Estimates, from a fitted model

ML-estimated lattice constant c [nm]
Cd2.9In0.1As2 (I41/acd) 1.87
Ag₂FeGeO₄ (I-42m) 0.93
Li₂KGe₁₂B₃O₃₀ (P6/mcc) 0.94
Sr₂Ir₀.₇Rh₀.₃O₄ (I4₁/a) 1.32
LaCu₁.₂₅As₁.₉P₀.₁ (I4/mmm) 1.27
HfZrGe (I4/mmm) 0.93
TaHf3P5 (P63/mcm) 0.83
GdOsSP (P4/nmm) 0.88